Calculated results with some random noise added

crystal  space group  case  theory  result
α-alumina  R-3c, #167  Ca at the Al position complexed with Ti at the Al position  approximate DFT-HSE06  complex binding energy (positive = bound) for Ca_Al[-] + Ti_Al[-] → (Ca_Al–Ti_Al)[2-] -0.64 eV
ferroelectric orthorhombic hafnium oxide  -  Si at the Hf position complexed with Ti at the Hf position  approximate DFT-HSE06  complex binding energy (positive = bound) for neutral defects -0.05 eV